# ML estimates for possibly hypothetical materials (not simulated directly)

We ran ML-DD-RSH-CAM on Si on B's site in NaBH4 [P42/nmc] (remark: further charges may be stable) and found that its transition level above valence band (+1/0) is 6.89 eV.